amorphous alumina with a ReY overlayer
functional: ML-r2SCAN meta-GGA
remark: a learned potential made the glass
unrelaxed work of separation: 3.0 J/m²

non-crystalline Ga8In46Sb37Se9
functional: ML-r2SCAN+rVV10
remark: a learned potential made the glass
density: 6.3 g/cm³